Predictions of a model fitted to DFT for known or invented materials

Formula & Space group & Case & Theory & Remark & Result \\
\hline
ScZn7Ni8F33 & P-1 & - & ML-r2SCAN+U+rVV10 and HSE06 & - & high-frequency dielectric constant 2.38 \\
K2Ba3Mg6Sb2Te13 & Immm & N_Ba, at the chemical potential limit most favorable to the defect & ML-r2SCAN+rVV10 with HSE06 band edges & further charges may be stable & E_form (E_F at midgap) 2.89 eV \\
Mn2Pt2Ga & I4/mmm & (001) surface & ML-r²SCAN & - & vacuum work function 4.16 eV \\
KRbBiAu(130) & Ima2 & - & ML-r2SCAN+rVV10 & - & γ_surf 0.33 J m⁻² \\
1L SnS2 in contact with Ni(111) & - & - & ML-r2SCAN+rVV10 with HSE06 band edges & this method failed a lab check & n-SBH 0.33 eV \\
amorphous Ga82Y18 oxide & - & - & ML-HSE06 & a learned potential made the glass & estimated electronic band gap taking tail states into account 4.32 eV \\
Mg3Au3Sb4 & I-43d & Au_i & ML-DD-RSH-CAM & further charges may be stable & (1+/0) defect level above the top of the valence band 0.68 eV \\
Rb2Ca(CO3)2 & R-3m & - & ML-r²SCAN & - & formation energy -2.17 eV per atom \\
PrB6(111) on a SnSe(100) (Pnma) substrate, fit 2 & - & - & ML-r2SCAN+rVV10 with HSE06 band edges & this method failed a lab check; 4f levels left out & n-SBH 0.23 eV \\
Gd3MgAlSi3O10N2 & I41/a & - & ML-HSE06 & - & estimated bandgap 4.38 eV \\
In & I4/mmm & dilute Ni solute & ML-r²SCAN & - & solution energy referenced to the solute's elemental chemical potential 0.95 eV \\
W5Si2Sb5(001) & P-4n2 & - & ML-RPBE & - & RPBE ΔE_ads(*N) 0.49 eV \\
SrSO4 & Cmcm & Li_Sr, at the chemical potential limit most favorable to the defect & ML-r2SCAN with HSE06 band edges & further charges may be stable & E_form (E_F at midgap) -0.65 eV \\
orthorhombic Sc2Mo3O12 & - & Co_i & an ML model of the study of a defect (r2SCAN, against HSE06's band edges) & further charges may be stable & defect formation energy (DFE) with E_F at the center of the band gap, under defect-favoring growth conditions 0.12 eV \\
melt-quenched amorphous In9Ge14As5Se72 & - & - & ML-r2SCAN+rVV10 & a learned potential made the glass & density 4.51 g/cm3 \\
melt-quenched amorphous In35Sn9Te25Se31 & - & - & ML-r2SCAN+rVV10 & a learned potential made the glass & E 30.3 GPa \\